Machine-learning estimates, not calculations

P-3m1 Sm2O2Se(01-11) on I4/mcm SrS2(100)
functional: ML-estimated r²SCAN+rVV10
interfacial work of separation: 0.8 J m-2

hexagonal MgB2(10-11)/tetragonal PdHg(110) interface
functional: ML-estimated r²SCAN+rVV10
interfacial work of separation: 2.1 J m-2

bcc Mo(100)/defect chalcopyrite ZnIn2Te4(001) interface
functional: ML-estimated r²SCAN+rVV10
remark: this method failed a lab check: work of separation
interfacial work of separation: 2.7 J m-2

hexagonal NbN(10-11)/orthorhombic YSi(010) interface
functional: ML-estimated r²SCAN+rVV10
interfacial work of separation: 3.1 J m-2

α-Ti3SiC2(0001)/orthorhombic BaI2(001) interface
functional: ML-estimated r²SCAN+rVV10
remark: this method failed a lab check: work of separation
interfacial work of separation: 1 J m-2

tetragonal NbP(101)/rhombohedral YOF(01-12) interface
functional: ML-estimated r²SCAN+rVV10
remark: this method failed a lab check: work of separation
interfacial work of separation: 0.9 J m-2

C15 YNi2(110)/cubic CsF(110) interface
functional: ML-estimated r²SCAN+rVV10
remark: this method failed a lab check: work of separation
interfacial work of separation: 1.1 J m-2

cubic YbHg(110)/orthorhombic InS(010) interface
functional: ML-estimated r²SCAN+rVV10
remark: this method failed a lab check: work of separation
interfacial work of separation: 1.9 J m-2

Fm-3m TbTe(100) on Pm-3m LaMg(100)
functional: ML-estimated r²SCAN+rVV10
interfacial work of separation: 1.2 J m-2

anti-ThCr2Si2-type Gd2BiO2(001)/cubic K2SnCl6(110) interface
functional: ML-estimated r²SCAN+rVV10
remark: this method failed a lab check: work of separation
interfacial work of separation: 2.2 J m-2

V(110) on HfO2(111) (baddeleyite structure)
functional: ML-estimated r²SCAN+rVV10
remark: this method failed a lab check: a work of adhesion's change between two substrates
interfacial work of separation: 2.4 J m-2

hexagonal NdGa2(10-11)/tetragonal SnO(001) interface
functional: ML-estimated r²SCAN+rVV10
remark: this method failed a lab check: work of separation
interfacial work of separation: 0.8 J m-2

Fm-3m TaC(100) on I41/a CaMoO4(112)
functional: ML-estimated r²SCAN+rVV10
remark: this method failed a lab check: work of separation
interfacial work of separation: 1.1 J m-2

C15 ZrW2(110)/CrB-type TaB(010) interface
functional: ML-estimated r²SCAN+rVV10
interfacial work of separation: 5.7 J m-2

R-3m SrZrN2(10-14) on Fm-3m Li2S(110)
functional: ML-estimated r²SCAN+rVV10
interfacial work of separation: 0.6 J m-2

hexagonal FeSn(10-10)/CaCu5-type ThIr5(11-21) interface
functional: ML-estimated r²SCAN+rVV10
interfacial work of separation: 3.8 J m-2

Pt(111) on TiC(110)
functional: ML-estimated r²SCAN+rVV10
remark: this method has passed no lab check, and failed one on pairs that react
interfacial work of separation: 5 J m-2

trigonal Ta2C(0001)/rhombohedral Ti5Al2C3(0001) interface
functional: ML-estimated r²SCAN+rVV10
interfacial work of separation: 5.4 J m-2

tetragonal BaO2(001)/tetragonal PbTiO3(210) interface
functional: ML-estimated r²SCAN+rVV10
interfacial work of separation: 1 J m-2

trigonal Co2AlSi2(0001)/rhombohedral NaInS2(10-11) interface
functional: ML-estimated r²SCAN+rVV10
remark: this method failed a lab check: work of separation
interfacial work of separation: 0.6 J m-2

oP10-CrB4(101)/trigonal Rb2PtC2(10-10) interface
functional: ML-estimated r²SCAN+rVV10
remark: this method failed a lab check: work of separation
interfacial work of separation: 0.7 J m-2

orthorhombic Y3TaO7(100)/rhombohedral CdCN2(01-12) interface
functional: ML-estimated r²SCAN+rVV10
interfacial work of separation: 0.9 J m-2

tetragonal CuAl2(211)/hexagonal Ti(0001) interface
functional: ML-estimated r²SCAN+rVV10
interfacial work of separation: 3.8 J m-2

fcc Pt(110)/hexagonal ZrB2(10-11) interface
functional: ML-estimated r²SCAN+rVV10
interfacial work of separation: 4.7 J m-2